Estimated by a model fitted to DFT

Formula; Space group; System; Functional; Remark; Result
indium gallium zinc oxide (InGaZnO4); P2/m; Hf_Zn-v_Ga pair, an ordered alloy; ML-DFT-HSE06; -; Eb (positive means attraction) for Hf_Zn^{2+} + v_Ga^{3-} -> (Hf_Zn–v_Ga)^{1-} 2.37 eV
diamond-cubic Ge; Fd-3m; N on Ge's site next to interstitial Cl; ML-DFT-HSE06; -; Eb (positive means attraction) for n-type limit, EF = Ec 1.8 eV
cubic CeO₂; -; defect pair of substitutional germanium on the cerium site and substitutional molybdenum on the cerium site; ML-DFT-HSE06; -; Eb (positive means attraction) for neutral defects 0.28 eV
gallium monoarsenide (GaAs); -; diffusion of the Si_As-v_As complex, 2+ charge state; ML-DFT-r2SCAN; -; migration barrier 2.22 eV
cubic Sc₂O₃; Ia3̄, No. 206; Na-on-Sc substitution paired with a B-on-Sc substitution; surrogate DFT-HSE06; -; Eb (positive means attraction) for B_Sc^{0} + Na_Sc^{2-} -> (B_Sc–Na_Sc)^{2-} 0.48 eV
α-aluminum(III) oxide; R-3c; Ca_Al-Li_Al pair; surrogate DFT-HSE06; -; Eb (positive means attraction) for Ca_Al^{1+} + Li_Al^{1+} -> (Ca_Al–Li_Al)^{2+} 1.16 eV
gallium mononitride (GaN); -; Li_Ga-Cu_i pair; ML-DFT-HSE06; -; Eb (positive means attraction) for Li_Ga^{2-} + Cu_i^{1+} -> (Li_Ga–Cu_i)^{1-} 2.32 eV
wurtzite beryllium monoxide; -; Fe_i migration, 3+ charge state; surrogate DFT-r2SCAN; -; migration barrier 1.7 eV
diamond-cubic carbon; -; Cd_i migration, 2+ charge state; ML-DFT-r2SCAN; -; migration barrier 1.29 eV
low quartz (silicon(IV) oxide); -; v_Si-K_i pair; ML-DFT-HSE06; shallow levels aren't counted; transition level ε(1-/2-) measured from the VBM 4.85 eV
rutile tin(IV) oxide; -; Ta_Sn-K_i pair; ML-estimated DFT-HSE06; -; Eb (positive means attraction) for EF = Ev + Eg/2 -0.26 eV
cubic calcium difluoride; -; P_Ca-Sn_Ca pair; ML-predicted DFT-HSE06; shallow levels aren't counted; transition level ε(5+/3+) measured from the VBM 2.65 eV